Among its properties, K2In3AgS6 has an ML-estimated Poisson's ratio of 0.27.